Estimated by a model fitted to DFT

| Compound | System | Method | Remark | Result |
|---|---|---|---|---|
| β-Si3N4 | B_Si-V_Si pair | surrogate HSE06 | shallow levels aren't counted | location of ε(+1/0) above the valence band edge 0.4 eV |
| cubic Sc2O3 | Cd occupying one Sc site directly beside the Sc vacancy | ML-estimated HSE06 | - | association energy for Cd_Sc(-1) + v_Sc(-3) → Cd_Sc–v_Sc(-4) -0.64 eV |